Machine-learning estimates, not calculations

| Formula | Symmetry | Case | Method | Result |
|---|---|---|---|---|
| cubic boron arsenide | - | K-Y pair (K_B–Y_B) | surrogate DFT-HSE06 | E_bind (positive means attraction) for Fermi energy at the valence band edge 0.72 eV |
| α-aluminum oxide | No. 167 | Y-Be pair (Y_Al–Be_i) | ML-estimated DFT-HSE06 | E_bind (positive means attraction) for (Y_Al-Be_i)^{2-} formed from Y_Al^{0} + Be_i^{0} + 2 e⁻ 0.58 eV |
| HfZrO4 | Pc | Y on Zr's site next to a vacancy of Hf, an ordered alloy | estimated DFT-HSE06 | E_bind (positive means attraction) for (Y_Zr-V_Hf)^{+} formed from Y_Zr^{+} + V_Hf^{0} 1.23 eV |
| 4H-silicon carbide | - | I-S pair (I_C–S_C) | ML-predicted DFT-HSE06 | E_bind (positive means attraction) for (I_C-S_C)^{5+} formed from I_C^{3+} + S_C^{2+} -2.3 eV |
| alpha-quartz SiO2 | P3221 | Ba on Si's site next to Se on O's site | estimated DFT-HSE06 | E_bind (positive means attraction) for Fermi energy at the valence band edge 3.98 eV |
| diamond cubic silicon | No. 227 | Ge-Pd pair (Ge_Si–Pd_Si) | ML-estimated DFT-HSE06 | E_bind (positive means attraction) for Fermi energy at the conduction band edge 0.01 eV |
| h-BN | P63/mmc | As on N's site next to P on N's site | ML-estimated DFT-HSE06 | E_bind (positive means attraction) for neutral pair from neutral constituents -0.02 eV |
| monoclinic hafnia | - | Mo-K pair (Mo_Hf–K_i) | surrogate DFT-HSE06 | E_bind (positive means attraction) for (Mo_Hf-K_i)^{+} formed from Mo_Hf^{0} + K_i^{+} 0.16 eV |